Q: What does ML-r2SCAN give for RuMn3LaCa6Na15 in Pm, monoclinic?
A: The reflectance trough wavelength is 463 nm.

Q: What does ML-HSE06 give for GdSbO3 in Pc, monoclinic?
A: The estimated lowest direct bandgap is 3.7 eV.

Q: What does ML-HSE06 give for PaPuSe4 in R-3m?
A: The estimated lowest direct bandgap is 1.5 eV.

Q: What does ML-r2SCAN give for Cu3Te in Cmcm?
A: The solar absorptance of an opaque sample is 47 %.

Q: What does ML-r2SCAN give for AgInS2O8 in C2/m, monoclinic?
A: The bulk/shear modulus ratio is 2.0.

Task: estimate the ML-r2SCAN+rVV10 result for NpTl2I2Br4 in I4/mmm, tetragonal.
Answer: valence-band separation E_v1 − E_v2 within the VBM spin channel 0.01 eV

Q: What does ML-r2SCAN give for NbTlTeO6 in Ima2, orthorhombic?
A: The vibrational free energy at 200 K is 49 meV/atom.

Task: estimate the ML-r2SCAN+rVV10 result for TcCaO4Te in C2/m, monoclinic.
Answer: effective hole mass along the crystallographic c axis 1.7 m₀